non-crystalline GeTeS (atomic ratio Ge:Te:S = 18:13:69)
functional: ML-r²SCAN+rVV10
remark: a learned potential made the glass
formation energy per atom: -0.09 eV per atom

La3AuAl3 (space group C2/m, No. 12)
functional: ML-r2SCAN meta-GGA
shear modulus of elasticity: 23.1 GPa